These calculated values have been blurred a little, so none is exact

Crystal	System	Method	Remark	+5/+3 ionization level above the VBM [eV]
monoclinic HfO2	C on O's site next to La on Hf's site	approximate HSE06	the host may rearrange around C_O–La_Hf(+5); C_O–La_Hf(+5) may not be converged	1.88